Approximate values: calculated results with some random noise added.

Within the approximate r²SCAN approximation, the energy relative to the main interface site (in place of P, in the sixth atomic layer of InP) for N in place of As or P at the interface of In0.5Ga0.5As on InP(001) (1.43×10¹⁴ per cm²) takes the value about 0.0 eV.
We consider Sb substituting for Ge or Si at the interface of Ge grown on Si0.25Ge0.75(001) (sheet concentration of 1.59×10¹⁴ atoms/cm²) (remark: the alloy is an ordered stand-in), for which the approximate r²SCAN energy relative to the main interface site (in place of Ge, in the interior of Si0.25Ge0.75) is 0.0 eV.
In the case of As substituting for Ge or Si at the interface of Ge grown on Si0.25Ge0.75(001) (sheet concentration of 1.59×10¹⁴ atoms/cm²) (remark: the alloy is an ordered stand-in), the energy relative to the main interface site (in place of Ge, in the interior of Ge) from approximate HSE is about 0.03 eV.
For the Si0.5Ge0.5/Si(111) heterojunction with Al on an interfacial Ge or Si site (sheet concentration of 1.95×10¹⁴ atoms/cm²) (remark: the alloy is an ordered stand-in), the approximate r²SCAN energy relative to the main interface site (in place of Si, in the interior of Si0.5Ge0.5) is about -0.06 eV.
The approximate HSE energy relative to the main interface site (in place of Ge, in the interior of Ge) for C in place of Ge or Si at the interface of Ge on Si(110) (1.59×10¹⁴ per cm²) is about 0.2 eV.
Our approximate HSE estimate of the energy relative to the main interface site (as an interstitial, in the interface) for the Cu interstitial at the interface between Si0.5Ge0.5 and the Ge(001) substrate (sheet concentration of 1.55×10¹⁴ atoms/cm²) (remark: another sort of site lies lower; the alloy is an ordered stand-in) is about 0.01 eV.
[approximate r²SCAN] The energy relative to the main interface site (as an interstitial, in the interface) for interstitial Li at the Ge/Si0.25Ge0.75(001) interface (sheet concentration of 1.59×10¹⁴ atoms/cm²) (remark: the alloy is an ordered stand-in) is 0.01 eV.
System: Na as an interstitial at the interface of Si0.5Ge0.5 on Si(001) (1.69×10¹⁴ per cm²) (remark: the alloy is an ordered stand-in); functional: approximate HSE; energy relative to the main interface site (as an interstitial, in the interior of Si0.5Ge0.5): 0.03 eV.
The energy relative to the main interface site (in place of Si, in the second atomic layer of Si) for Pb substituting for Si at the interface between GaP and the Si(001) substrate (sheet concentration of 1.69×10¹⁴ atoms/cm²), according to approximate r²SCAN, is about 0.16 eV.
In the approximate HSE description of the Ge/Si(110) heterostructure with an interfacial Ge or Si atom replaced by Tl (sheet concentration of 1.59×10¹⁴ atoms/cm²), the energy relative to the main interface site (in place of Ge, in the interior of Ge) is about 0.00 eV.
